Estimated by a model fitted to DFT

- Cmcm CaTi2O4(001) on Fm-3m LaSb(100): ML-estimated r2SCAN+rVV10 work of separation 1.7 J m⁻²